Machine-learning estimates, not calculations

estimated HSE06 gives Cu on Zr's site next to Hf on Zr's site in monoclinic ZrO2 (space group P21/c) (remark: shallow levels aren't counted) a (2-/-) CTL above the VBM of 1.97 eV. estimated HSE06 gives the Bi-Fe pair (Bi_C–Feᵢ) in 4H-carborundum (remark: shallow levels aren't counted) a (0/+) CTL above the VBM of 2.46 eV. ML-HSE06 predicts that Lu on Hf's site next to interstitial Co in monoclinic HfO2 (space group P21/c) (remark: shallow levels aren't counted) has a (2-/-) CTL above the VBM of 5.31 eV. surrogate HSE06 predicts that the N-Zr pair (N_O–Zr_Zn) in wurtzite zinc monoxide (remark: shallow levels aren't counted) has a (+/2+) CTL above the VBM of 0.06 eV. estimated HSE06 predicts that the As-P pair (As_O–P_O) in corundum (aluminum(III) oxide) (remark: shallow levels aren't counted) has a (0/+) CTL above the VBM of 3.36 eV. ML-HSE06 predicts that the Ca-N pair (Ca_Si–Nᵢ) in α-quartz silicon(IV) oxide (remark: shallow levels aren't counted) has a (-/0) CTL above the VBM of 2.97 eV. ML-HSE06 predicts that the Al-Mg pair (Al_Mo–Mg_Mo) in 2H-moly disulfide (space group P6₃/mmc) (remark: shallow levels aren't counted) has a (3-/2-) CTL above the VBM of 1.11 eV. estimated HSE06 predicts that the Sc-vacancy pair (Sc_Ga–V_O) in beta-gallium sesquioxide (remark: shallow levels aren't counted) has a (0/2+) CTL above the VBM of 2.79 eV. ML-HSE06 gives the B-C pair (B_Si–C_Si) in β-trisilicon tetranitride (remark: shallow levels aren't counted) a (0/+) CTL above the VBM of 0.42 eV. ML-estimated HSE06 predicts that the Mn-Mn pair (Mn_B–Mnᵢ) in hexagonal boron nitride (remark: shallow levels aren't counted) has a (-/0) CTL above the VBM of 4.76 eV. ML-estimated HSE06 gives In on C's site next to Sr on C's site in C (space group Fd-3m) (remark: shallow levels aren't counted) a (-/0) CTL above the VBM of 2.14 eV. surrogate HSE06 gives Ag on Ti's site next to interstitial H in rutile TiO2 (space group P42/mnm) (remark: shallow levels aren't counted) a (+/2+) CTL above the VBM of 0.22 eV.